ML-r2SCAN+rVV10 gives amorphous 33.3Sc2O3-29.3K2O-37.4MgO (mol%) (remark: a learned potential made the glass) a formation energy of -3.0 eV/atom. ML-r2SCAN+rVV10 gives amorphous Ti52La39Hf9 oxide (remark: a learned potential made the glass) a formation energy of -3.6 eV/atom. ML-r2SCAN+rVV10 gives a-Al0.58Si0.27B0.15O0.532N0.735 (remark: a learned potential made the glass) a formation energy of -1.9 eV/atom. ML-r2SCAN+rVV10 predicts that amorphous S46Si28Ni26 oxide (remark: a learned potential made the glass) has a formation energy of -2.2 eV/atom.